Surrogate-model predictions

{"compound": "hexagonal La2O3", "space_group": "P-3m1", "system": "one F atom in place of a host O atom directly beside C at a site normally held by O", "method": "ML-predicted HSE06", "remark": "shallow levels aren't counted", "+5/+3 charge-state transition energy above the VBM [eV]": 2.75}